Compound  Symmetry  System  Functional  Result
Fr6TaNbH18Pt4  Fmm2  at 300 K  ML-r2SCAN  isotopically pure lattice thermal conductivity 0.85 W/m·K
Cs3Ta(Pb2)4  Cmc21  -  ML-r2SCAN  isotopically pure average lattice thermal conductivity at 300 K (r2SCAN, BTE) 0.286 W/m·K